# Machine-learning estimates for known or invented materials (not first-principles results)

Q: What does ML-r2SCAN give for HfGa4In in P21/m, No. 11?
A: The ωp,min is 3.91 eV.